| compound | symmetry | theory | conduction spin splitting [meV] |
|---|---|---|---|
| Cs3GaSb2 | Ibam | ML-r²SCAN+SOC | 0.0 |
| C14H14ClN3O2 | P21 | ML-r²SCAN+SOC | 0.0 |
| CsNbV2O8 | C2/m | ML-r²SCAN+SOC | 0.0 |
| ordered Sr0.75Ca0.25O | Imm2 | ML-r²SCAN+SOC | 0.0 |
| Ba2Ag2MgO2Se2 | I4/mmm | ML-r²SCAN+SOC | 0.0 |
| CaAgGeBi5S10 | P-1 | ML-r²SCAN+SOC | 0.0 |
| C18H20N2O6Hf2 | C2 | ML-r²SCAN+SOC | 0.2 |
| Sr2Sc2(Fe2O5)(FeO3)2 | P-1 | ML-r²SCAN+SOC | 0.0 |
| C26H29IrO6 | P1 | ML-r²SCAN+SOC | 0.7 |
| C10H14Cd2Br4Se2O4Pt | P-1 | ML-r²SCAN+SOC | 0.0 |
| BaB2Se6 | P-1 | ML-r²SCAN+SOC | 0.0 |
| NaLiPtS3 | C2/m | ML-r²SCAN+SOC | 0.0 |
| Ca3InN3 | Pnma | ML-r²SCAN+SOC | 0.0 |
| Ba2Na4Ta2WN8 | P2 | ML-r²SCAN+SOC | 1.3 |
| O7H6N4S3 | P2_1 | ML-r²SCAN+SOC | 0.0 |
| Cs3AsO3S | P321 | ML-r²SCAN+SOC | 0.0 |
| FrCuAg2Ge5SeS6 | P-1 | ML-r²SCAN+SOC | 0.0 |
| BaZrCl6 | C2/c | ML-r²SCAN+SOC | 0.0 |
| Ca2CuBi2AuSe6 | Pm | ML-r²SCAN+SOC | 140.2 |
| Ag3In(VO4)2 | C2/m | ML-r²SCAN+SOC | 0.0 |
| BaSnV2O8 | C2/m | ML-r²SCAN+SOC | 0.0 |
| Y(NO3)3 | R-3m | ML-r²SCAN+SOC | 0.0 |
| C6H6N6O3 | P2_1/m | ML-r²SCAN+SOC | 0.0 |
| Bi16Ru4Cl7O | P21/c | ML-r²SCAN+SOC | 0.0 |
| Rb4Cd2PbSn | Amm2 | ML-r²SCAN+SOC | 7.6 |
| Cs2Ga6C3S14 | P-3m1 | ML-r²SCAN+SOC | 0.0 |
| CaFe2Si5 | C2/m | ML-r²SCAN+SOC | 0.0 |
| NaRb5Br6 | C2/m | ML-r²SCAN+SOC | 0.0 |
| CsBeInAs2 | C2/m | ML-r²SCAN+SOC | 0.0 |
| C24H12B2W4O4 | P-1 | ML-r²SCAN+SOC | 0.0 |
| RbTaP2O8 | P-3 | ML-r²SCAN+SOC | 0.0 |
| K2CeI4Cl2 | C2/m | ML-r²SCAN+SOC | 0.0 |